# Learned estimates of DFT results for known or invented materials

* amorphous Si67Sr18Mg15 oxynitride with 10% N: an ML model of a learned potential volumetric mass density 2.90 g/cm3